crystal, method, remark, result
amorphous 64.9SiO2–31.8Y2O3–3.4Al2O3 (mol%), ML-r2SCAN, a learned potential made the glass, predicted gap with tail states 4.64 eV
amorphous As69Sr31 oxynitride with 19% N, ML-r2SCAN, a learned potential made the glass, predicted gap with tail states 2.79 eV
amorphous As51Te49, ML-r2SCAN+D3, a learned potential made the glass, predicted gap without tail states 1.03 eV
amorphous Ge11Se89, ML-r2SCAN+D3, a learned potential made the glass, predicted gap without tail states 1.70 eV
amorphous Mg58Ta27Al15 oxide, ML-r2SCAN, a learned potential made the glass, predicted gap with tail states 3.95 eV
amorphous Si17Te57Se26, ML-r2SCAN+D3, a learned potential made the glass, predicted gap without tail states 1.22 eV
amorphous Si66Ta21Al13 oxynitride with 23% N, ML-HSE06, a learned potential made the glass, predicted gap with tail states 3.65 eV
amorphous Ge22Sb8As4Se46Te20, ML-HSE06, a learned potential made the glass, predicted gap without tail states 1.82 eV
amorphous 88SiO2–7MgO–5TiO2 (mol%), ML-HSE06, a learned potential made the glass, predicted gap with tail states 4.84 eV
amorphous Si0.67Sr0.28Mg0.05O1.055N0.41, ML-r2SCAN, a learned potential made the glass, predicted gap with tail states 3.41 eV
amorphous Al45Si45Ti10 oxide, ML-r2SCAN, a learned potential made the glass, predicted gap with tail states 3.14 eV
amorphous Si91La9 oxide, ML-HSE06, a learned potential made the glass, predicted gap with tail states 6.06 eV
amorphous 44Al2O3–50.7SiO2–5.2Ta2O5 (mol%), ML-HSE06, a learned potential made the glass, predicted gap with tail states 5.38 eV
amorphous Al0.5Si0.38La0.12O1.566N0.082, ML-HSE06, a learned potential made the glass, predicted gap with tail states 4.96 eV
amorphous 79.5SiO2–11.4Ta2O5–9Al2O3 (mol%), ML-r2SCAN, a learned potential made the glass, predicted gap with tail states 3.84 eV
amorphous Si43Al29Sc19Ti9 oxide, ML-r2SCAN, a learned potential made the glass, predicted gap with tail states 3.37 eV